Surrogate-model predictions

HfO2 (space group Pca21), Sn at a Hf site beside C substituting for Hf by ML-predicted HSE06 → energy released by the reaction C_Hf(-2) + Sn_Hf(-2) → C_Hf–Sn_Hf(-4) 0.76 eV
diamond-cubic Ge (space group Fd-3m), Cl interstitial immediately neighbouring Sb occupying one Ge site by surrogate HSE06 (remark: shallow levels aren't counted) → E_C − ε(+1/0) 0.34 eV